Crystal & Symmetry & Functional & m$_h$* [m0] \\
\hline
Ac1 Cs1 F4 & R3m, rhombohedral & ML-r²SCAN & 8 \\
K6SrCl8 & Fm-3m & ML-r²SCAN+rVV10 & 8 \\
In2 Se5 Te1 & P1, triclinic & ML-r²SCAN+rVV10 & 1.5 \\
K3 N3 Os1 & P6$_3$/m, hexagonal & ML-r²SCAN+rVV10 & 8 \\